Surrogate-model predictions

orthorhombic zirconium digermanide (021) on top of hexagonal dysprosium (10-10) by ML-r2SCAN+rVV10 -> W_sep 2.66 J/m^2
tetragonal Ga2AsP (001) [zincblende (100)] on top of cubic lithium chloride (100) by ML-r2SCAN+rVV10 -> W_sep 0.22 J/m^2
trigonal V6C5 (0001) on top of trigonal GST (0001) by ML-r2SCAN+rVV10 (remark: this method failed a lab check: work of separation) -> W_sep 1.34 J/m^2
rhombohedral KHoS2 (0001) on top of trigonal BaMg2As2 (0001) by ML-r2SCAN+rVV10 -> W_sep 0.3 J/m^2
cubic Mo3Ga (100) on top of hexagonal Mn5Ge3 (10-10) by ML-r2SCAN+rVV10 -> W_sep 3.56 J/m^2
cubic tetrairon nitride (111) on top of trigonal calcium iodide (0001) by ML-r2SCAN+rVV10 (remark: this method failed a lab check: work of separation) -> W_sep 0.11 J/m^2
Cmcm ScGe(001) on P63/mmc YSF(0001) by ML-r2SCAN+rVV10 (remark: this method failed a lab check: work of separation) -> W_sep 1.08 J/m^2
cubic iron rhodium (110) on top of cubic silver (111) by ML-r2SCAN+rVV10 -> W_sep 2.63 J/m^2
Pt(001) on YF3(001) (β-YF3 structure) by ML-r2SCAN+rVV10 (remark: this method failed a lab check: a work of adhesion's change between two substrates) -> W_sep 0.69 J/m^2
Pnma Ni2Ge(100) on C2/m NbTe2(10-1) by ML-r2SCAN+rVV10 -> W_sep 1.14 J/m^2
Pm-3m MgAg(111) on P42/mnm SnO2(100) by ML-r2SCAN+rVV10 (remark: this method failed a lab check: work of separation) -> W_sep 2.06 J/m^2
rhombohedral zinc hexafluorostannate (01-12) on top of rhombohedral praseodymium aluminate (10-14) by ML-r2SCAN+rVV10 -> W_sep 1.38 J/m^2